# Learned estimates of DFT results for materials that may not exist (not simulated directly)

ML-r²SCAN gives Ti6Nb3Zn in P-1 a cohesion energy calculated with SO coupling of 4.82 eV/atom. ML-r²SCAN gives SbAs3Pd2O14 in Pc a cohesion energy calculated with SO coupling of 3.95 eV/atom. ML-r²SCAN predicts that Sr5Zn2In8Ga3Cu3 in Cmmm has a cohesion energy calculated with SO coupling of 2.78 eV/atom. ML-r²SCAN gives Mg4TaZnAgAs2O13 in P-1 a cohesion energy calculated with SO coupling of 4.96 eV/atom. ML-r²SCAN predicts that Sr2Pt4Zn3Si in P-4m2 has a cohesion energy calculated with SO coupling of 4.09 eV/atom. ML-r²SCAN predicts that TiLi2Pd in P42/mmc has a cohesion energy calculated with SO coupling of 3.26 eV/atom. ML-r2SCAN+rVV10 gives Na2PbGeBr6 in Ama2 a cohesion energy calculated with SO coupling of 2.78 eV/atom. ML-r²SCAN predicts that Fe4RhAl3 in Immm has a cohesion energy calculated with SO coupling of 4.68 eV/atom. ML-r2SCAN+rVV10 predicts that Ba(N3)2 in P21/m has a cohesion energy calculated with SO coupling of 4.73 eV/atom. ML-r2SCAN+rVV10 gives Cs5Yb5Se6O4 in R-3m a cohesion energy calculated with SO coupling of 4.38 eV/atom. ML-r²SCAN gives Zn5Ag2 in C2/m a cohesion energy calculated with SO coupling of 1.92 eV/atom. ML-r²SCAN predicts that In2SnSiP4 in Fmm2 has a cohesion energy calculated with SO coupling of 3.42 eV/atom. ML-r2SCAN+rVV10 gives AsF5 in Pnma a cohesion energy calculated with SO coupling of 3.53 eV/atom. ML-r2SCAN+rVV10 predicts that YbI2 in Pbca has a cohesion energy calculated with SO coupling of 3.23 eV/atom. ML-r²SCAN predicts that Y5Au2Ge in I4/mcm has a cohesion energy calculated with SO coupling of 4.71 eV/atom. ML-r²SCAN gives Sc3CaZn2 in P4/mmm a cohesion energy calculated with SO coupling of 3.07 eV/atom. ML-r²SCAN predicts that Nb4Fe2Ge2Pd7 in P63/mmc has a cohesion energy calculated with SO coupling of 5.08 eV/atom. ML-r2SCAN+rVV10 gives Y7C2NCl12 in P-1 a cohesion energy calculated with SO coupling of 5.34 eV/atom. ML-r²SCAN gives LaPtNb2 in Pnma a cohesion energy calculated with SO coupling of 5.87 eV/atom. ML-r²SCAN gives SrPt5In3 in Cmcm a cohesion energy calculated with SO coupling of 4.37 eV/atom. ML-r²SCAN predicts that Nd14Mn14Sn15C9 in C2/m has a cohesion energy calculated with SO coupling of 4.66 eV/atom. ML-r²SCAN predicts that ZrCuBi2 in P4/nmm has a cohesion energy calculated with SO coupling of 3.42 eV/atom. ML-r²SCAN gives ordered YPdAgIn0.5Al0.5 in P-4m2 a cohesion energy calculated with SO coupling of 4.11 eV/atom. ML-r²SCAN predicts that SrRhPt2Si2 in P-3m1 has a cohesion energy calculated with SO coupling of 5.36 eV/atom.